## P63/mmc C(0001) on R-3m Ba3As2O8(0001)
ML-r2SCAN+rVV10 results
remark: this method failed a lab check
work of separation: 0.3 J/m²

## PbTiO3/LaScO3 on KNbO3(001)
an ML model of a dielectric-dependent hybrid + SOC results
remark: this method failed a lab check
hole barrier from the first layer into the second: 1.0 eV

## 1L BiOBr contacted by Pd(110)
ML-r2SCAN+rVV10 with HSE06 band edges results
remark: this method failed a lab check
electron barrier: -0.2 eV

## Ca5BeBr6Cl6 [C2/m]
ML-r2SCAN+U+rVV10 results
mean electron effective mass: 0.7 m_e

## bilayer Cd(OH)2
ML-r2SCAN+rVV10 results
remark: this method failed a lab check
work of separation: 0.55 J/m²

## Cu3Mn2W2O12 [P1]
ML-r2SCAN+U, with HSE06's ε∞ results
static dielectric constant: 22

## TaNi3/CdTe(001) interface
ML-r2SCAN with HSE06 band edges results
remark: this method failed a lab check
electron barrier: 0.5 eV

## orthorhombic Hf8MoN8Re [Pmma, No. 51]
ML-DFT (PBEsol) results
phonon-limited resistivity at 300 K: 27 μΩ cm

## MgO-Al2O3-SiO2 glass (molar ratio 57:21.2:21.8)
ML-hybrid DFT (HSE06) results
remark: a learned potential made the glass
predicted gap with tail states: 5.0 eV

## amorphous Sn90Ti10 oxide
ML-r2SCAN+rVV10 results
remark: a learned potential made the glass
density: 6.3 g/cm³

## ZnMnTi(PO4)3 [Cc]
ML-r2SCAN+U results
hole mass: 2.5 m_e

## Ti2Al3 [C2/m]
ML-DFT (r2SCAN) results
predicted band gap: 0.0 eV

## interface between a-Si0.6Nb0.4O2.2 and 4H-SiC
ML-r2SCAN with hybrid band edges results
remark: a learned potential made the glass; this method failed a lab check
electron barrier: 0.7 eV

## Nb2CoTe4 in bilayer form
ML-r2SCAN+rVV10 results
remark: this method failed a lab check
work of separation: 0.37 J/m²

## P-3m1 La2O3(0001)/P3121 BaZnO2(10-10) stack
ML-r2SCAN+rVV10 with HSE06 band edges results
valence offset (film less substrate): -0.3 eV

## triclinic Gd2(C2O4)(HVO3)2·4H2O [P-1, No. 2]
ML-DFT (r2SCAN) results
bulk modulus: 53 GPa

## orthorhombic GeMg4N4 [Pnma, No. 62]
ML-DFT (r2SCAN) results
mean electron effective mass: 0.25 m_e

## cubic LiSb7V [P-43m, No. 215]
ML-DFT (r2SCAN) results
predicted band gap: 0.0 eV

## Tc in W at 600 K
ML-DFT (r2SCAN) results
free energy of segregation to grain boundaries: -0.6 eV

## Y6Ni2S [P21/c]
ML-DFT (r2SCAN) results
plasma frequency: 1.5 eV

## interface between a-In2Si2O7 and 4H-SiC
ML-r2SCAN with hybrid band edges results
remark: a learned potential made the glass; this method failed a lab check
electron barrier: -0.8 eV

## monolayer GeS on NbSe2
ML-r2SCAN+rVV10 with HSE06 band edges results
remark: this method failed a lab check
electron barrier: 2.1 eV

## orthorhombic perovskite-structured LaGaO3(010) covered by Pt3Sn(111)
ML-r2SCAN+rVV10 with HSE06 band edges results
electron barrier: 3.3 eV

## amorphous Y27S73
ML-DFT (r2SCAN) results
remark: a learned potential made the glass
static dielectric constant: 16

## FeGa2S4 [I-4], (110) surface, from the bulk band edges
ML-hybrid DFT (HSE06) results
ionization energy: 6.7 eV

## fluorite-structured PbF2(111) covered by Ag(001)
ML-r2SCAN+rVV10 with HSE06 band edges results
electron barrier: 2.1 eV

## tetragonal CsF4RbSr [I4mm, No. 107]
ML-hybrid DFT (HSE06) results
predicted band gap: 7.4 eV

## monoclinic Ba3In2O5Te [Cm, No. 8]
ML-DFT (r2SCAN) results
predicted band gap: 0.9 eV

## tetragonal Al2BaLi2N2O2 [P42/m, No. 84], (100) slab
ML-DFT (r2SCAN) results
ionization energy: 2.2 eV

## tetragonal O6RbSrWY [P42/mmc, No. 131]
ML-DFT (r2SCAN) results
mean lattice thermal conductivity with one isotope of each element at 300 K by the Boltzmann equation in r2SCAN: 3 W/(m K)

## tetragonal Ga6Ge2Sr [P4/mmm, No. 123]
ML-DFT (r2SCAN) results
formation energy: -0.1 eV/atom

## monoclinic AlS4Ta [P2/c, No. 13], (12-3) slab, from the bulk band edges
ML-hybrid DFT (HSE06) results
ionization energy: 6.8 eV